Estimated by a model fitted to DFT

- 4H-silicon carbide [P6_3mc, hexagonal], diffusion of C-site W via C vacancies, charge state +1: ML-estimated r²SCAN migration barrier 4.6 eV
- alpha-quartz silica, complex formed by a N-on-O substitution and Cr in an interstitial position: ML-estimated HSE06 (remark: shallow levels aren't counted) (+/0) donor level above the valence band 4.33 eV
- monoclinic hafnium oxide [P2_1/c, monoclinic], complex formed by an Y-on-Hf substitution and N in an interstitial position: estimated HSE06 E_bind (positive = bound) for Fermi level at the host's own trapped hole's level 0.57 eV
- GaN (gallium nitride), complex formed by an As-on-Ga substitution and Be in an interstitial position: ML-estimated HSE06 E_bind (positive = bound) for (As_{Ga}–Be_{i})[4+] formed from As_{Ga}[2+] + Be_{i}[2+] -1.85 eV
- alpha-Al2O3 [R-3c], Be on Al's site next to interstitial N: ML-HSE06 E_bind (positive = bound) for neutral pair from neutral constituents 2.98 eV
- Si (silicon), complex formed by substitutional Pt and interstitial Si: ML-HSE06 E_bind (positive = bound) for neutral pair from neutral constituents 2.51 eV
- monoclinic zirconia, complex formed by an As-on-O substitution and a W-on-Zr substitution: ML-estimated HSE06 E_bind (positive = bound) for (As_{O}–W_{Zr})[3+] formed from As_{O}[+] + W_{Zr}[2+] 0.4 eV
- HfZrO4 [Pc], N on O's site next to Si on Zr's site, an ordered alloy: surrogate HSE06 E_bind (positive = bound) for (N_{O}–Si_{Zr})[7+] formed from N_{O}[5+] + Si_{Zr}[+] + h⁺ 3.07 eV